Estimates, from a fitted model

For each compound: ML-estimated stiffness coefficient C11 [gigapascals]; ML-estimated melting point T_m [K]; ML-estimated formation enthalpy [eV atom⁻¹]; ML-estimated Debye θ [K]
Cs0.85K0.15CaH3: 52 970 -0.49 284
Zr0.17Cu0.83: 207 1300 -0.14 346
SrBrCl: 62 1000 -2.71 213
Cl2NiGe: 54 560 -0.73 234
Mg3ZnSb2O9: 278 1900 -2.31 566
Ta2C0.0258N0.8342: 483 2800 -0.88 379
cubic Zn0.74Fe0.1746Co0.0054Mg0.08Al2O4 (Fd-3m): 290 2100 -3.05 757
Sr(HO)2: 87 1000 -2.01 337
Ca0.85Sr0.15O0.96: 213 2700 -3.26 584
C0.25Si0.75: 247 1700 0.00 785
tetragonal AlFe4B2Ru (I4/mcm): 312 1700 -0.29 509
EuI3: 31.7 840 -1.50 116
Gd2Al17: 134 1300 -0.23 412
Ti4W: 175 1800 -0.01 261
Sr3SI3F9: 38.1 710 -2.78 178
Al0.95Pd0.05B2: 517 1700 -0.14 830